Estimates, from a fitted model

Columns: ML-estimated melting point [kelvins]; ML-estimated energy of formation [eV per atom]; ML-estimated Debye temperature Θ_D [K]
PrMn5 (P6/mmm), 1372 -0.08 307
PrAg4Mn, 1129 -0.16 200
Fe2V5, 1755 -0.12 518
EuSn2, 1208 -0.66 192
Rb3La0.8Ga0.2Cl6, 946 -2.33 165
LiSe2Y, 1673 -1.93 268
Hf0.93Al0.07N1.15, 2869 -1.84 454
Ca0.97Fe0.03O, 2646 -3.23 637
Li2CuH6Si2O9, 878 -1.88 497
Gd26In9Fe8, 1212 -0.37 202
RbBaF3, 1299 -3.64 245
La3Al5O12, 2071 -3.62 576
Rb3EuCl6, 979 -2.35 153
Bi0.41Sb0.59, 712 -0.03 162
CrCu2, 1402 0.09 365
Al2Co, 1435 -0.40 578
K2MgRh2F10, 1045 -2.59 348
SrCo3I2Cl6, 728 -1.25 162
Ti2.1Ta0.9Ge, 1990 -0.51 308
AlH9C3, 304 -0.14 328
MnS1.9Se0.1, 1202 -0.72 341
Ag3SeBr (Pm-3m), 900 -0.24 143
H2SiO3, 556 -2.07 446
Tb2Eu2Nb2O11, 2194 -3.51 408
Sc2Si (I4/mcm), 2107 -0.79 483
NdIn2Si, 1248 -0.53 239
NaC0.6Tl0.4NO, 801 -0.86 248
Fe3Si7, 1559 -0.32 730
MgGeAs2, 1056 -0.34 296
Ce8Ga3Co (P6_3mc), 974 -0.42 173
europium(II) bromide (EuBr2) (Cmc2_1), 1025 -2.38 160
tantalum pentaiodide (TaI5), 659 -0.47 99.3